## Ti6Ge5 (010) (Ibam)/BaAu2P4 (001) (Fddd) interface
ML-r2SCAN+rVV10 with HSE06 band edges results
remark: this method failed a lab check
Schottky barrier height for electrons: 0.37 eV

## Pt2Si3 (10-10) (P63/mmc)/ZrO2 (001) (P42/nmc) interface
ML-r2SCAN+rVV10 with HSE06 band edges results
remark: this method failed a lab check
Schottky barrier height for electrons: 0.99 eV

## HfB2 (11-20) (P6/mmm)/BaTe (100) (Fm-3m) interface
ML-r2SCAN+rVV10 with HSE06 band edges results
remark: this method failed a lab check
Schottky barrier height for electrons: 0.52 eV

## Pt (111) (Fm-3m)/Sc2O2S (0001) (P63/mmc) interface
ML-r2SCAN+rVV10 with HSE06 band edges results
remark: this method failed a lab check
Schottky barrier height for electrons: 1.85 eV